Formula  Symmetry  Method  Result
Ba<sub>2</sub>CdH<sub>6</sub>O<sub>12</sub>Pb<sub>3</sub>  P4mm  ML-r2SCAN  electronic permittivity by r2SCAN 4.17
AlInSSe<sub>3</sub>Zn  P1  ML-HSE06  electronic permittivity 5.73
HfSe<sub>4</sub>Te  C2/m  ML-HSE06  electronic permittivity 13.5
CaHSbZn  P3m1  ML-r2SCAN  electronic permittivity 10.2
AgBi<sub>5</sub>Nb<sub>4</sub>O<sub>18</sub>  Pnma  ML-r2SCAN and HSE06  electronic permittivity 5.37
B<sub>2</sub>Ba<sub>2</sub>O<sub>33</sub>P<sub>12</sub>Y<sub>2</sub>  P1  ML-HSE06  electronic permittivity 2.59
Mg2Si2As3P  C222  ML-HSEsol  electronic permittivity 8.3
MnO<sub>16</sub>Sn<sub>7</sub>  Immm  ML-r2SCANh  electronic permittivity 4.35